Properties predicted by machine learning for possibly hypothetical materials (not first-principles results)

With ML-r²SCAN+rVV10, we obtain for a-SiYAlOx (Si:Y:Al = 55:32:13) (remark: a learned potential made the glass) a Young's modulus of 88 GPa. With ML-r²SCAN+rVV10, we obtain for Ag2HgSiO4 (I-4, #82) an estimated band gap of 0.11 eV. With ML-r²SCAN+rVV10, we obtain for the Mo(110)/ML SnS2 junction a unrelaxed work of separation of 7.72 J/m². Calculations on NiAu3V6 (P21/m, #11) with ML-r²SCAN yield an energy of formation of -0.09 eV per atom.